Predictions of a model fitted to DFT (not calculations):

ML-r²SCAN shifted to the HSE06 gap run on terbium indium fluoride (TbInF4) in P2_1/c, No. 14 finished: Abbe number = 15
ML-r²SCAN shifted to the HSE06 gap + spin-orbit coupling run on TlBiO2Cl2 in P4mm finished: Abbe number = 12
ML-r²SCAN+rVV10 shifted to the HSE06 gap run on indium hafnium fluoride (In2HfF6) in C2/m, No. 12 finished: Abbe number = 11
ML-r²SCAN shifted to the HSE06 gap run on V2Mg2BaTe2O12 in R3, No. 146 finished: Abbe number = 22